Rough figures, taken from calculations and perturbed at random

| compound | symmetry | case | method | remark | result |
|---|---|---|---|---|---|
| monoclinic ZrO2 | - | Ca on Zr's site next to Ca on Zr's site | approximate HSE06 | the host may rearrange around Ca_Zr–Ca_Zr(-1); the host may rearrange around Ca_Zr–Ca_Zr(-2) | transition level above valence band (-1/-2) 1.33 eV |
| Si2N2O | Cmc21 | first-neighbour pair formed by Al substituting for Si and the H_i defect | approximate HSE06 | - | transition level above valence band (0/-2) 4.75 eV |
| zinc-blende InP | - | nearest-neighbor pair of a vacant indium site and nitrogen replacing a phosphorus atom | approximate HSE06 | the host may rearrange around N_P–v_In(+5); N_P–v_In(+3) can rearrange into a lower defect; the host may rearrange around N_P–v_In(+3); N_P–v_In can rearrange into a lower defect; at or just beyond a band edge in HSE06 | transition level above valence band (+5/+3) 0.26 eV |
| HfZrO4 | Pc | first-neighbour pair formed by the Si_Hf substitutional defect and substitutional Ga on the Hf site, an ordered alloy | approximate HSE06 | the host may rearrange around Ga_Hf–Si_Hf(+1) | thermodynamic +1/0 level above the valence band 0.83 eV |
| bulk hexagonal BN | - | substitutional oxygen on the nitrogen sublattice beside aluminum replacing a boron atom | approximate HSE06 | - | ε(+1/0) above the valence band maximum 4.06 eV |
| quartz (SiO2) | P3221 | C on Si's site next to Ge on Si's site | approximate HSE06 | - | location of ε(+1/0) above the valence band edge 0.8 eV |
| ZrSiO4 | I41/amd | H interstitial next to an extra, interstitial H atom | approximate HSE06 | - | ε(+2/0) above the valence band maximum 3.94 eV |
| wurtzite AlN | - | Hf_Al-Si_Al complex | approximate HSE06 | - | ε(+2/+1) referenced to the valence band edge 3.86 eV |
| polar orthorhombic HfO2 | - | N on the O site next to a H atom at an interstitial site | approximate HSE06 | the host may rearrange around N_O–H_i(+6); N_O–H_i(+6) may not be converged | +6/+4 thermodynamic level (from VBM) 0.75 eV |
| α-Al2O3 | R-3c | C at a site normally held by Al paired with interstitial H at nearest-neighbour distance | approximate HSE06 | C_Al–H_i(-2) has rearranged away from the named sites; the host may rearrange around C_Al–H_i(-3) | location of ε(-2/-3) above the valence band edge 7.06 eV |
| hexagonal La2O3 | - | nearest-neighbor pair of an O vacancy and a vacancy on the O site | approximate HSE06 | - | +3/+2 ionization level above the VBM 3.56 eV |
| zinc-blende CdTe | F-43m | vacancy on the Te site | approximate HSE06 | - | ε(+2/0) above the valence band maximum 0.94 eV |
| cuprite (Cu2O) | - | N substituting for O adjacent to an empty Cu lattice site | approximate HSE06 | - | location of ε(0/-1) above the valence band edge -0.25 eV |
| diamond cubic Si | Fd-3m | F_i-F_i complex | approximate HSE06 | - | +2/0 ionization level above the VBM 0.4 eV |
| wurtzite GaN | - | P_N substitution paired with the Ga vacancy | approximate HSE06 | P_N–v_Ga can rearrange into a lower defect | -2/-3 ionization level above the VBM 2.88 eV |
| β-Si3N4 | - | P on Si's site next to Ti on Si's site | approximate HSE06 | some electrons of P_Si–Ti_Si(-3) may be the host's own | energy of the -2/-3 transition above the valence band top 4.8 eV |
| fluorite CaF2 | - | nearest-neighbor pair of an extra, interstitial H atom and a V_Ca vacancy | approximate HSE06 | the host may rearrange around v_Ca–H_i(+1) | transition level for +1/0 relative to the VBM 1.09 eV |
| cubic diamond (C) | - | complex of phosphorus substituting for carbon and a H_i interstitial | approximate HSE06 | P_C–H_i(+2) is lower with its parts further apart | transition level above valence band (+2/+1) 0.33 eV |